Estimated by a model fitted to DFT

P63/mmc TaS2(0001) on Fm-3m Pt(100) by surrogate r2SCAN+rVV10 => separation work 2.1 J m-2
TaN (11-20) (P-6m2) covered by tetragonal Mo2N (101) by surrogate r2SCAN+rVV10 => separation work 4.5 J m-2
orthorhombic GeSe (100) covered by cubic Sc3InN (110) by surrogate r2SCAN+rVV10 (remark: this method failed a lab check: work of separation) => separation work 1.7 J m-2
Pa-3 SrN2O6(100) on Cmc21 Ca3Ti2O7(100) by surrogate r2SCAN+rVV10 => separation work 0.5 J m-2
Pm-3m CuAu3(100) on P21/c Co2Al9(001) by surrogate r2SCAN+rVV10 => separation work 3.3 J m-2
anti-ThCr2Si2-type Gd2BiO2 (001) covered by tetragonal HfH2 (101) by surrogate r2SCAN+rVV10 => separation work 1.7 J m-2
cubic LaRh2 (110) covered by orthorhombic Ru2Si (010) by surrogate r2SCAN+rVV10 => separation work 4 J m-2
Cu(111) on LiCl(001) (rock salt structure) by surrogate r2SCAN+rVV10 (remark: this method failed a lab check: a work of adhesion's change between two substrates) => ideal work of separation (W_sep) 0.4 J m-2
tetragonal Sn (101) covered by β-MoTe2 (001) by surrogate r2SCAN+rVV10 => separation work 0.5 J m-2
rhombohedral PtTe (0001) covered by hexagonal TaB2 (0001) by surrogate r2SCAN+rVV10 => separation work 2.3 J m-2
orthorhombic perovskite NdRhO3 (100) covered by cubic Ba3SnO (110) by surrogate r2SCAN+rVV10 (remark: this method failed a lab check: work of separation) => separation work 2 J m-2
Fm-3m PbS(111) on I4/mmm Cs2HgO2(001) by surrogate r2SCAN+rVV10 => separation work 0.4 J m-2
trigonal Nd2O2S (0001) covered by cubic KBr (100) by surrogate r2SCAN+rVV10 => separation work 0.3 J m-2
hexagonal Ti2InN (0001) covered by cubic SrPd2 (111) by surrogate r2SCAN+rVV10 => separation work 2.7 J m-2
tetragonal MnPd (110) covered by hexagonal Zr5Al3C (0001) by surrogate r2SCAN+rVV10 => separation work 3.4 J m-2
trigonal ZrS2 (0001) covered by chalcopyrite-type CuPN2 (110) by surrogate r2SCAN+rVV10 => separation work 0.6 J m-2
Fm-3m Ir2P(100) on Pnma YF3(111) by surrogate r2SCAN+rVV10 (remark: this method failed a lab check: work of separation) => separation work 0.7 J m-2
cubic BeS (111)B covered by hexagonal MnTe (0001) by surrogate r2SCAN+rVV10 => separation work 0.4 J m-2
rhombohedral RbLuO2 (10-14) covered by CrB-type TaB (111) by surrogate r2SCAN+rVV10 (remark: this method failed a lab check: work of separation) => separation work 1.2 J m-2
Pm-3m CsBr(110) on I-4 ZnIn2Te4(100) by surrogate r2SCAN+rVV10 => separation work 0.2 J m-2
NaCl-type LiH (100) covered by matlockite-type BaHBr (001) by surrogate r2SCAN+rVV10 => separation work 0.2 J m-2
monoclinic SrGa4O7 (110) covered by rhombohedral KNdS2 (0001) by surrogate r2SCAN+rVV10 => separation work 0.6 J m-2
rhombohedral BaGeF6 (10-10) covered by hexagonal Re (10-11) by surrogate r2SCAN+rVV10 (remark: this method failed a lab check: work of separation) => separation work 0.6 J m-2
hexagonal Hf (10-11) covered by hexagonal YCu5 (10-10) by surrogate r2SCAN+rVV10 => separation work 3.4 J m-2